# Machine-learning estimates for real and hypothetical materials

a-AlPON (20.1 at.% Al, 18.6 at.% P, 30.7 at.% O and 30.7 at.% N) / ML-r2SCAN with HSE06's shift (remark: a learned potential made the glass; this method failed a lab check) / estimated Tauc gap 5.10 eV
orthorhombic Sr₃Ag₄Mg₄ (space group No. 71) / ML-r2SCAN / plasma energy 4.32 eV
orthorhombic TiZrO₄ (space group No. 71), Ti–Zr antisite pair, charge: 0 / ML-r2SCAN / energy required to interchange two atoms on nearby lattice sites -0.15 eV
Nb₅Te₄–GaN(101̄0) interface / ML-r2SCAN / interfacial energy 1.22 J m⁻²
tetragonal Mg₂Zn₃SeS₄ (space group No. 119), Nd at the Mg position / ML-r2SCAN with HSE06 band edges (remark: further charges may be stable; 4f levels left out) / (+/0) thermodynamic transition level above the valence band edge 3.29 eV
bilayer TaSe3 / ML-r2SCAN+rVV10 (remark: this method failed a lab check) / interlayer separation energy 0.381 J m⁻²
tetragonal NiIr₂ (101) (space group No. 139) / ML-r2SCAN / specific surface energy 2.78 J m⁻²
V(110)/α-cristobalite-type SiO₂(001) interface / ML-r2SCAN+rVV10 with HSE06 band edges / electron injection barrier 2.88 eV
trigonal CaRhAsO₆ (space group No. 163) / ML-r2SCAN / shear modulus μ 57 GPa
Fd-3m LaRu2(111) on I-42d AgInS2(101), fit 4 / ML-r2SCAN+rVV10 with HSE06 band edges (remark: this method failed a lab check) / electron injection barrier 0.03 eV
orthorhombic K₂NiSe₂ (space group No. 71), Br at the Se position / ML-r2SCAN+rVV10 with HSE06 band edges (remark: further charges may be stable) / (+/0) thermodynamic transition level above the valence band edge 1.19 eV
AlAuP (space group Imm2) / ML-r2SCAN+rVV10 / bulk modulus B0 89 GPa
YInO3/BiScO3 on PbHfO3(001) / an ML model of a dielectric-dependent hybrid+SOC (remark: this method failed a lab check) / valence band offset (YInO₃ relative to BiScO₃) -0.58 eV
orthorhombic ZnHf₂O₅ (space group No. 63) / ML-r2SCAN / high-frequency relative permittivity 3.81
hexagonal Ca₉Bi₁₂MoO₁₅ (101̄2) (space group No. 194) / ML-r2SCAN / specific surface energy 0.53 J m⁻²
monolayer SnS2 on IrO2(110) / ML-r2SCAN+rVV10 with HSE06 band edges (remark: this method failed a lab check) / electron injection barrier 0.91 eV
NbO(AsO4) (space group P4/n), Ti on Nb's site / ML-r2SCAN with HSE06 band edges (remark: further charges may be stable) / (0/−) thermodynamic transition level above the valence band edge 1.52 eV
monoclinic Tl₂K₃NaCl₆ (space group No. 12) / ML-r2SCAN+rVV10 / effective mass of electrons 0.72 mₑ
orthorhombic TiNb₂B₄ (100) (space group No. 71) / ML-PBEsol / work function Φ 4.03 eV
orthorhombic Sc₂GaSn₃ (space group No. 25) / ML-r2SCAN / ΔEf -0.41 eV atom⁻¹
Ru(0001)/V₂O₅(001) interface / ML-r2SCAN+rVV10 with HSE06 band edges / electron injection barrier 0.48 eV
Bi2Cr4O15 (space group C2), Bi and Cr on each other's sites, charge: 0 / ML-r2SCAN / energy required to interchange two atoms on nearby lattice sites 2.79 eV
amorphous Ta64Y36 oxide / ML-r2SCAN+rVV10 (remark: a learned potential made the glass) / dens. 7.16 g/cm³
BaZrO3/SrZr0.75Hf0.25O3 on SrHfO3(001) / an ML model of a dielectric-dependent hybrid+SOC (remark: this method failed a lab check) / valence band offset (BaZrO₃ relative to SrZr₀.₇₅Hf₀.₂₅O₃) 0.11 eV
CaFeGaO4 (space group Imma) / ML-r2SCAN+U and HSE06 / static dielectric constant κ 14.6
monoclinic C₂AlO₅ (space group No. 5) / ML-r2SCAN / estimated VBM–CBM gap 4.72 eV
Ni₄B₃–c-BN(110) interface / ML-r2SCAN / interfacial energy 3.93 J m⁻²
rhombohedral Ni₆V₂Mo₂O₁₇ (space group No. 155) / ML-r2SCAN+U+rVV10 / shear modulus μ 42.5 GPa
monolayer PtS2 on AuIn2(111) / ML-r2SCAN+rVV10 / work of separation without relaxation 0.61 J m⁻²
tetragonal Co₂AgPuO₆ (space group No. 87) / ML-r2SCAN+U / estimated VBM–CBM gap 0.70 eV
interface of PbTiO₃ with Sr₀.₅Ca₀.₅SnO₃, (001) orientation, at the in-plane lattice constant of PbZrO₃ / an ML model of a dielectric-dependent hybrid+SOC (remark: this method failed a lab check) / valence band offset (PbTiO₃ relative to Sr₀.₅Ca₀.₅SnO₃) 1.70 eV
monoclinic Cu₁₆SnSi₇Se₁₆S₈ (space group No. 6), S-site vacancy, at the defect's most favorable μ limit / ML-r2SCAN+rVV10 with HSE06 band edges (remark: further charges may be stable) / defect formation energy at mid-gap 1.36 eV